A fitted model's guesses for possibly hypothetical materials:

Within ML-r2SCAN shifted to the HSE06 gap, Cs2(H3PO4)(SeO4) (space group Pc) is found to have a long-wavelength birefringence of 0.039.
Sr₂GeSe₄ (space group P2₁/m) was studied in ML-r2SCAN + spin-orbit coupling, where its r2SCAN band gap with spin-orbit coupling equals 1.68 eV.